* NdInHg3SO9 in P31: ML-r²SCAN εs 15.1
* Sn(PO4)F in Pnma: ML-r²SCAN εs 6.48
* Li2CoO3 in C2/m, monoclinic: ML-HSE εs 14.3
* apatite-type Ca5(VO4)3Cl: ML-r²SCAN εs 11.4
* LaNbO3(TeO3) in P-1, triclinic: ML-r²SCAN εs 18.0
* Zn3O2(CO3) in P63/mmc: ML-r²SCAN εs 12.4
* Ba7CaSn16I6Cl42 in P21/c, monoclinic: ML-r2SCAN and r2SCAN+rVV10 εs 23.0
* IrS2 in Pnma, orthorhombic: ML-r²SCAN εs 17.7
* Sr2InSbO6 in C2/m, monoclinic: ML-r²SCAN εs 15.9
* NaCu2AmF8 in I422, tetragonal: ML-r2SCANh εs 7.1
* SbO2(OH) in P-1: ML-r²SCAN εs 7.5
* Cs2K7Na7Pb3O14 in Immm, orthorhombic: ML-r²SCAN εs 10.7